All values below are estimates from a machine-learned model of what the named method would give, not calculations or measurements. Some random noise has been added.

Using ML-estimated r2SCAN+rVV10, we find that the impurity-modified work of separation for a layer of Ir(111) on a substrate of delafossite-type PtCoO2(01-12) with an amount of F equivalent to 0.17 ML sandwiched between them (remark: this method has passed no lab check, and failed one on pairs that react) is 2.1 J/m2.
If you need the pair dissociation energy (energy needed to split the neutral pair into isolated neutral defects) for θ-Al2O3 containing the Nb_Al substitutional defect and Sc on the Al sublattice as nearest neighbours, ML-estimated HSE06 gives 0.34 eV.
Entry for the Mn_i defect with a single S interstitial as its nearest neighbour in GeO2 (P42/mnm): ML-estimated HSE06 pair dissociation energy (energy needed to split the neutral pair into isolated neutral defects) = 2.4 eV.
With exchange and correlation described by ML-estimated HSE06, the pairwise binding energy for the nearest-neighbour pair of a single Se atom replacing O and Si occupying one O site in quartz-type GeO2 (remark: all defects neutral) is 0.2 eV.
